Zr6RhAs2 (space group P-62m) / ML-DFT (r2SCAN) / plasma frequency ωp 3.37 eV
Y7HoSe2S10 (space group C2/m) / ML-r2SCAN and r2SCAN+rVV10 / high-frequency dielectric constant 5.68
Ti5H7C5O2 (space group P-1) / ML-r2SCAN+rVV10 / incompressibility 64 GPa
amorphous In–Sn–Mg–Ge–O (16.1 at.% In, 11.1 at.% Sn, 6.9 at.% Mg, 4.2 at.% Ge and 61.7 at.% O) / ML-r2SCAN+rVV10 (remark: a learned potential made the glass) / Young's modulus 113 GPa